Learned estimates of DFT results for real and hypothetical materials (not calculations).

Au1 P1 Ti1 [P6̄2m, hexagonal]
functional: ML-DFT (r2SCAN)
spectral width of the hyperbolic regime: 0.000 eV

Mn5 Rh6 Sn1 [Immm, orthorhombic]
functional: ML-DFT (r2SCAN)
spectral width of the hyperbolic regime: 0.000 eV